Neural-network predictions for possibly hypothetical materials (not simulated directly).

ML-r2SCAN run on Ba7In3O2 [R-3c] finished: bulk modulus B_0 = 29.0 GPa
ML-RPBE run on MnRhNiGa [P4/nmm, tetragonal], (100) facet finished: DFT-RPBE adsorption energy E_ads of H = -0.58 eV
ML-HSE06+SOC run on In0.0625Al0.9375As0.375P0.625/Al0.375Ga0.625As0.9375P0.0625 on GaAs(001) (remark: this method failed a lab check) finished: ΔE_v (In0.0625Al0.9375As0.375P0.625 relative to Al0.375Ga0.625As0.9375P0.0625) = -0.51 eV
ML-r2SCAN+rVV10 run on monolayer GaTe/AuIn2(111) finished: unrelaxed work of separation W_sep = 0.33 J m⁻²
ML-r2SCAN+rVV10 run on CaY2Ge4O12 [P4/nbm, tetragonal], (110) facet finished: ionization potential = 6.25 eV
ML-r2SCAN+rVV10 run on Be2Sb2S5 [C2/m] (remark: without LO-TO splitting) finished: ω_max(Γ) = 633 1/cm
ML-HSE06 run on Hf3Tl6H16C28S13 [P31, trigonal], V(S) (remark: further charges may be stable) finished: ε(+/0) − E_v = 0.82 eV
ML-G0W0 with spin-orbit coupling run on CsRb4LiAl2F12 [P-3m1, trigonal] finished: estimated energy band gap = 11.09 eV
ML-HSE06 run on Rb2ScBr4 [I4/mmm, tetragonal] finished: estimated energy band gap = 0.12 eV
ML-r2SCAN+rVV10 run on bilayer of SiP (remark: this method failed a lab check) finished: ideal work of separation = 0.255 J m⁻²
ML-r2SCAN+rVV10 run on Nb3PoBr7 [P3m1, trigonal], (0001) facet finished: surface energy γ = 0.16 J m⁻²
ML-r2SCAN run on CuSn(PO4)2 [P21/m] finished: high-frequency dielectric constant ε_∞ (r2SCAN) = 3.13
ML-r2SCAN+rVV10 run on amorphous barium niobium oxide (Nb/(Ba+Nb) = 0.15) (remark: a learned potential made the glass) finished: gravimetric density = 5.39 g/cm³
ML-r2SCAN with HSE06 band edges run on Mg4Zn6Si5Sn5P20 [I-4], C on P's site (remark: further charges may be stable) finished: acceptor ionization energy (0/−) = 0.09 eV
ML-HSE06 run on sodium gallate (NaGaO2) [P63/mmc, hexagonal] finished: static dielectric constant ε_0 = 10.4
ML-r2SCAN run on Zr2CuIr [P4mm, tetragonal] finished: Drude plasma frequency = 4.02 eV
ML-HSE06 on a learned potential's paths run on CsKSn2O3 [Cmc21, orthorhombic], potassium diffusion via vacancies, ion charge: 2, path: the easiest finished: activation energy for migration = 0.69 eV
ML-r2SCAN with HSE06 band edges run on MgAl2SiN4 [I-42m, tetragonal], Be(Al), at the defect's most favorable μ limit (remark: further charges may be stable) finished: formation energy (E_F = E_g/2) = 1.52 eV
ML-RPBE run on Mn5Se4 [I4/m], (110) surface finished: OH adsorption energy (RPBE) = 0.22 eV
ML-r2SCAN run on Cu2Fe2O5 [Fmmm, orthorhombic], (311) facet finished: adsorption energy of OH calculated with the r²SCAN functional = 0.22 eV
ML-r2SCAN run on As [I41/amd], dilute Ru solute finished: solution energy referenced to the solute's elemental chemical potential = 0.09 eV
ML-r2SCAN+rVV10 run on Tc2Se3S [P-1, triclinic] finished: formation energy = -0.65 eV per atom
ML-r2SCAN+rVV10 run on Pd3S(001)/Ba3MgNb2O9(01-11) (remark: this method failed a lab check) finished: work of separation W_sep = 1.38 J m⁻²
ML-r2SCAN run on BaSr3Y6CdF28 [Cmcm] finished: elastic shear modulus = 37.5 GPa